* cubic Ta3S2C [P4_132]: ML-r²SCAN vibrational free energy F_vib at T = 1000 K -296 meV atom⁻¹